Estimated by a model fitted to DFT

When S on the N site next to an extra, interstitial H atom in β-Si3N4 is calculated with ML-HSE06, the pair binding energy (S_N(+1) + H_i(-1) → S_N–H_i(0)) is 1.5 eV.

We ran ML-estimated HSE06 on the C_As-Ni_i pair in In0.5Ga0.5As, with In and Ga in alternate (001) planes (the real alloy is mostly random) and found that its binding energy (attraction positive) for C_As(-1) + Ni_i(+1) → C_As–Ni_i(0) is 0.6 eV.

We ran estimated HSE06 on Ag on Al's site next to Ca on La's site in rhombohedral perovskite LaAlO3 and found that its charge-conserving binding energy for Ag_Al(+1) + Ca_La(0) → Ag_Al–Ca_La(+1) is 0.57 eV.

When the C-on-O substitution and an interstitial Li atom on neighbouring sites in monoclinic ZrO2 is calculated with ML-HSE06, the binding energy for C_O(0) + Li_i(+1) → C_O–Li_i(+1) is 0.41 eV.